Predictions of a model fitted to DFT for possibly hypothetical materials:

When the TiN(100) [Fm-3m]/DyNiSb(100) [F-43m] interface is calculated with ML-r²SCAN+rVV10 (remark: this method failed a lab check), the work of separation is 1.6 J/m².